{"formula": "BiSb₃S₆", "sg": "P2₁/m, No. 11", "case": "(001) surface plane, from the bulk band edges", "xc": "ML-r2SCAN+rVV10", "EA [eV]": 4.53}
{"formula": "CsTlGe₂P₄", "sg": "I4̄, No. 82", "case": "(101) surface plane, from the bulk band edges", "xc": "ML-r²SCAN", "EA [eV]": 3.18}
{"formula": "Ba₂LuRuO₆", "sg": "C2/m, No. 12", "case": "(111̄) surface plane, from the bulk band edges", "xc": "ML-r²SCAN", "EA [eV]": 3.45}
{"formula": "NiTc₂O₈", "sg": "C2/m, No. 12", "case": "(001) surface plane, from the bulk band edges", "xc": "ML-r2SCAN+U+rVV10", "EA [eV]": 5.68}